Surrogate-model predictions

According to estimated DFT-HSE06, the Coᵢ–Cd_In complex in InP has an E_bind for (Cd_In-Coᵢ)⁺ from Cd_In⁻ + Coᵢ²⁺ (energy released on pairing) of 0.82 eV.
According to ML-predicted DFT-HSE06, the Ca_C–Al_Si complex in 4H-SiC has an E_bind for neutral defects (energy released on pairing) of 2.07 eV.
At the ML-estimated DFT-HSE06 level, a complex of an interstitial vanadium atom and a P-on-Ga substitution in β-Ga₂O₃ shows an E_bind for (P_Ga-vanadiumᵢ)³⁺ from P_Ga²⁺ + vanadiumᵢ⁺ (energy released on pairing) of -0.38 eV.
At the estimated DFT-HSE06 level, the Niᵢ–O_C complex in diamond (C) shows an E_bind for Fermi energy at the conduction band edge (energy released on pairing) of 3.01 eV.